| Formula | Symmetry | System | Functional | Remark | Result |
|---|---|---|---|---|---|
| cubic KMgF$_3$(100)/orthorhombic SiS$_2$(010) heterojunction | - | - | ML-r²SCAN+rVV10 with HSE06 band edges | - | valence offset (film less substrate) -1.92 eV |
| monoclinic Ba3 O9 Si2 W1 | #12 | - | ML-r²SCAN+U | without LO-TO splitting | top optical phonon 1008 cm⁻¹ |
| CePaS4 | I41/amd | (101) surface, from the bulk band edges | ML-r²SCAN+rVV10 | - | ionization potential 5.05 eV |
| (100) tetragonal Ce1 Fe4 Ga8 surface | #139 | - | ML-RPBE | - | adsorption energy of N by RPBE -0.63 eV |
| trigonal Ba3 Cl1 Ir1 O9 Ru1 | #164 | - | ML-HSE | - | predicted band gap 1.08 eV |
| rhombohedral Ga1 Li3 O3 | #148 | - | ML-r²SCAN | - | energy of formation -2.07 eV per atom |
| N in Au at 400 K | - | - | ML-r²SCAN | - | free energy of segregation to grain boundaries -0.37 eV |
| C7H10N2O | Pca21 | - | ML-HSE | - | predicted band gap 4.69 eV |
| trigonal Bi1 Tl2 | #164 | - | ML-HSE | - | predicted band gap 0.00 eV |
| CsCl-type NdZn(110)/cubic SrTiO$_3$(110) interface | - | - | ML-r²SCAN+rVV10 | this method failed a lab check | work of separation 2.12 J/m² |
| orthorhombic Au15 Mg6 Ni3 Pt5 | #38 | - | ML-r²SCAN | - | plasma frequency 4.21 eV |
| rhombohedral B6 Ba1 Ge2 | #160 | 300 K | ML-r²SCAN | - | isotopically pure lattice thermal conductivity 24.7 W/(m K) |
| two-layer ClAsO$_4$ | - | - | ML-r²SCAN+rVV10 | this method failed a lab check | work of separation 0.303 J/m² |
| (30$\bar{1}$) monoclinic Rh1 Zr5 surface | #12 | - | ML-r²SCAN | - | work function 3.90 eV |
| a-Si–Al–Ta–O (15.3 at.% Si, 14.3 at.% Al, 5.2 at.% Ta and 65.2 at.% O) | - | - | ML-r²SCAN | a learned potential made the glass | formation energy -2.98 eV/atom |
| a-GeSiTeSe (atomic ratio Ge:Si:Te:Se = 11:10:16:63) | - | - | ML-r²SCAN+D3 | a learned potential made the glass | formation energy -0.16 eV/atom |
| hexagonal In1 N3 Zr2 | #194 | - | ML-r²SCAN | - | shear modulus 71 GPa |
| a-Ta–Si–O–N (18.7 at.% Ta, 14.1 at.% Si, 51.7 at.% O and 15.5 at.% N) | - | - | an ML model of a learned potential | - | density 5.34 g/cm³ |
| rock-salt KI(110)/hexagonal MoSe$_2$(0001) heterojunction, fit 2 | - | - | ML-r²SCAN+rVV10 with HSE06 band edges | - | valence offset (film less substrate) -0.80 eV |
| a-GeSbTeS (atomic ratio Ge:Sb:Te:S = 26:13:14:47) | - | - | ML-r²SCAN with HSE06's shift | a learned potential made the glass; this method failed a lab check | predicted Tauc gap 1.32 eV |
| triclinic As2 Ca7 Cr4 O24 | #1 | - | ML-r²SCAN+U | - | static permittivity 10.0 |
| P21/m Nb2Se3(10-1) on F-43m AlAs(110) | - | - | ML-r²SCAN+rVV10 | this method failed a lab check | work of separation 0.36 J/m² |
| orthorhombic Ca2 Cr1 Mg1 N4 | #31 | Zn$_\text{Mg}$ | an ML model of the study of a defect (r²SCAN, against HSE06's band edges, with one trapped carrier's self-interaction removed) | further charges may be stable | defect's formation energy in mid-gap, under the growth that favours it 0.43 eV |
| rhombohedral Ba3 S1 Se3 Sn1 | #160 | - | ML-G0W0 with spin-orbit coupling | - | predicted band gap 2.01 eV |
| a-SiAsSeS (atomic ratio Si:As:Se:S = 20:7:65:8) | - | - | ML-r²SCAN+rVV10 | a learned potential made the glass | formation energy -0.26 eV/atom |
| monoclinic C1 Na2 O6 Sc1 Si2 Y1 | #7 | - | ML-r²SCAN | - | electronic permittivity 3.52 |
| orthorhombic B4 Ba1 O7 | #31 | Li$_\text{Ba}$ | ML-DD-RSH-CAM | further charges may be stable | transition level above valence band (0/-1) 2.35 eV |
| Ge$_{0.71875}$Si$_{0.28125}$/In$_{0.1875}$Al$_{0.3125}$Ga$_{0.5}$P heterojunction on a (110) ZnSe substrate | - | - | ML-HSE06 with spin–orbit coupling | this method failed a lab check | electron barrier from the first layer into the second 0.23 eV |
| a-GeAsTe (atomic ratio Ge:As:Te = 42:6:52) | - | - | ML-r²SCAN+rVV10 | a learned potential made the glass | density 5.45 g/cm³ |
| two-layer As$_2$O$_3$ | - | - | ML-r²SCAN+rVV10 | this method failed a lab check | work of separation 0.285 J/m² |
| monoclinic Ag2 Ba4 O7 | #14 | - | ML-DD-r²SCANH with spin-orbit coupling | - | predicted band gap 2.78 eV |
| rhombohedral Al4 Cd1 P4 Se1 | #160 | - | ML-r²SCAN | - | electronic permittivity by r2SCAN 7.21 |